Machine-learning estimates, not calculations

ML-estimated HSE06 gives As on Si's site next to interstitial Na in diamond cubic Si in Fd-3m an E_b (isolated defects minus complex) for As(Si)^• + Na(i)^• ⇌ (As(Si)-Na(i))^•• of -0.46 eV.
ML-estimated HSE06 predicts that a complex of a N-on-O substitution and a N-on-O substitution in monoclinic hafnium dioxide in #14 has an E_b (isolated defects minus complex) for n-type limit, E_F = E_c of -0.29 eV.
estimated HSE06 gives a complex of a Ga self-interstitial and a Nb-on-Ga substitution in gallium(III) nitride (GaN) an E_b (isolated defects minus complex) for Nb(Ga)^•• + Ga(i)^• ⇌ (Nb(Ga)-Ga(i))^••• of 0.48 eV.
ML-estimated HSE06 gives a complex of a Sc-on-C substitution and a F-on-C substitution in 4H-silicon carbide an E_b (isolated defects minus complex) for F(C)^× + Sc(C)′ ⇌ (F(C)-Sc(C))′ of 1.94 eV.
ML-HSE06 predicts that Sc on Al's site next to W on Al's site in wurtzite AlN in P63mc has an E_b (isolated defects minus complex) for E_F = E_v + E_g/2 of 0.13 eV.
estimated HSE06 predicts that a complex of a substitutional Sn atom and a substitutional Br atom in germanium (Ge) has an E_b (isolated defects minus complex) for Br(Ge)^••• + Sn(Ge)^× ⇌ (Br(Ge)-Sn(Ge))^••• of 0.23 eV.
ML-HSE06 gives F on O's site next to interstitial Mn in hexagonal La2O3 in P-3m1 an E_b (isolated defects minus complex) for F(O)^• + Mn(i)^• ⇌ (F(O)-Mn(i))^•• of -0.03 eV.
estimated HSE06 predicts that a complex of a Si-on-Ga substitution and a Br-on-As substitution in gallium(III) arsenide (GaAs) has an E_b (isolated defects minus complex) for Br(As)^× + Si(Ga)^• + 2 e⁻ ⇌ (Br(As)-Si(Ga))′ of 0.42 eV.
ML-HSE06 gives Sn on Ge's site next to Y on Ge's site in alpha-quartz GeO2 in P3121 an E_b (isolated defects minus complex) for Sn(Ge)^× + Y(Ge)^× ⇌ (Sn(Ge)-Y(Ge))^× of 0.2 eV.
ML-predicted HSE06 gives a complex of a Ni-on-B substitution and a Ni-on-B substitution in c-boron nitride an E_b (isolated defects minus complex) for neutral defects of 0.77 eV.
ML-HSE06 predicts that C on Si's site next to Lu on Si's site in α-quartz SiO2 in P3221 has an E_b (isolated defects minus complex) for E_F = E_v + E_g/2 of 1.01 eV.
ML-predicted HSE06 gives As on Si's site next to Zr on Hf's site in HfSiO4 in I41/amd an E_b (isolated defects minus complex) for p-type limit, E_F = E_v of 0.05 eV.